Machine-learning estimates, not calculations

{"compound": "CaF2 (calcium fluoride)", "space_group": "Fm-3m, no. 225", "system": "Co interstitial migration, fluorite-type, neutral", "method": "estimated DFT-r2SCAN", "migration barrier [eV]": 0.97}
{"compound": "SiC", "space_group": "P63mc", "system": "Fe migration by the vacancy mechanism, 4H, on C's site, paired with a vacancy of C, charge -1", "method": "ML-predicted DFT-r2SCAN", "migration barrier [eV]": 3.72}
{"compound": "Si2N2O (disilicon dinitride oxide)", "space_group": "Cmc2_1, no. 36", "system": "S interstitial migration, orthorhombic, +2 charge state", "method": "estimated DFT-HSE06", "migration barrier [eV]": 1.02}
{"compound": "ZnTe (zinc telluride)", "system": "Fe–vacancy pair moving on the Zn sublattice, -1 charge state", "method": "ML-DFT-HSE06", "migration barrier [eV]": 1.34}
{"compound": "TaC (tantalum carbide)", "space_group": "Fm-3m, no. 225", "system": "Ge–vacancy pair moving on the Ta sublattice, rock-salt", "method": "ML-DFT-r2SCAN", "migration barrier [eV]": 4.37}
{"compound": "GaAs (gallium arsenide)", "system": "Pd interstitial migration, +2 charge state", "method": "ML-DFT-HSE06", "migration barrier [eV]": 0.68}
{"compound": "GaN (gallium nitride)", "system": "As–vacancy pair moving on the Ga sublattice, -1 charge state", "method": "ML-estimated DFT-r2SCAN", "migration barrier [eV]": 3.02}
{"compound": "GaSb (gallium antimonide)", "system": "Ca–vacancy pair moving on the Ga sublattice, +2 charge state", "method": "ML-predicted DFT-r2SCAN", "migration barrier [eV]": 1.79}